Surrogate-model predictions

crystal	functional	remark	interfacial work of separation [J/m^2]
P-62m Pt2Ge(10-10) on P4/mbm Ta3B2(100)	surrogate r²SCAN+rVV10	-	4.36
monoclinic ZrTe3(001) grown on orthorhombic TiGe2(111)	surrogate r²SCAN+rVV10	-	0.57
orthorhombic ZrGe(001) grown on cubic GaAs(111)B	surrogate r²SCAN+rVV10	this method failed a lab check: work of separation	1.7
cubic NiSi2(111) grown on cubic Co2MnSi(111)	surrogate r²SCAN+rVV10	-	4.99
I4/mcm Mo5Ge3(101) on P3121 GeO2(10-10)	surrogate r²SCAN+rVV10	this method failed a lab check: work of separation	3.23
trigonal Te(10-10) grown on tetragonal Ba2SnO4(001)	surrogate r²SCAN+rVV10	-	0.36
Fm-3m Cu(111) on R-3m Bi4Te3(10-11)	surrogate r²SCAN+rVV10	this method failed a lab check: work of separation	1.6
AgMg(110) on Sr2TiO4(001) (K2NiF4 structure)	surrogate r²SCAN+rVV10	this method failed a lab check: a work of adhesion's change between two substrates	0.95